Task: estimate the ML-r2SCAN+rVV10 with HSE06 band edges result for the PbZrO3 (100)/AgGaS2 (101) heterojunction.
Answer: valence offset (film less substrate) -0.1 eV